According to ML-r2SCAN meta-GGA, amorphous Nb16Sb68Al16 (remark: a learned potential made the glass) has a static k value of 25.